Neural-network predictions

With ML-r²SCAN, we obtain for the Yb₃Ge₅/AlGaN₂ (0001̄) contact an interfacial energy γ of 1.60 J/m^2.
With ML-r²SCAN, we obtain for the NbNi₃/InAlAs₂ (110) contact an interfacial energy γ of 0.93 J/m^2.